Surrogate-model predictions

Q: What does ML-HSE06 give for Mn at an interstitial site adjacent to one Re atom in place of a host Hf atom in m-HfO2 (remark: shallow levels aren't counted)?
A: The thermodynamic +2/+1 level above the valence band is 3.16 eV.